Task: estimate the ML-r²SCAN+rVV10 result for Sc4SbO3 (Cmmm).
Answer: shear modulus 63 GPa

Q: What does ML-r²SCAN and r²SCAN+rVV10 give for InAlTe2 (I-42d)?
A: The total (electronic + ionic) dielectric constant is 16.2.

Task: estimate the ML-r²SCAN+U result for Sr2CuTeO6 (I4/m).
Answer: electron band mass 4.6 m_0

Task: estimate the ML-r2SCAN result for a (0 1 2)-oriented K<sub>2</sub>FeBr<sub>3</sub> surface (P-1).
Answer: γ<sub>surf</sub> 0.13 J/m²

Q: What does an ML model of a dielectric-dependent hybrid + SOC give for the Pb<sub>0.5</sub>Ca<sub>0.5</sub>TiO<sub>3</sub>/NaNbO<sub>3</sub> heterojunction, strained to Sr<sub>0.5</sub>Ca<sub>0.5</sub>GeO<sub>3</sub> (001) (remark: this method failed a lab check)?
A: The valence band offset (Ca<sub>0.5</sub>Pb<sub>0.5</sub>TiO<sub>3</sub> relative to NaNbO<sub>3</sub>) is 1.67 eV.

Task: estimate the ML-r2SCAN result for ScRh2Pt5 (I4/mmm).
Answer: E<sub>form</sub> -0.54 eV per atom

Task: estimate the ML-r2SCAN result for one germanium and one indium atom with their lattice sites swapped in AgInGeS₄ (#82) (charge: 0).
Answer: E<sub>f</sub> (close antisite pair) 0.83 eV

Task: estimate the ML-r²SCAN with HSE06 band edges result for MoIr on AlN(0001) (remark: this method failed a lab check).
Answer: n-type Schottky barrier height 3.18 eV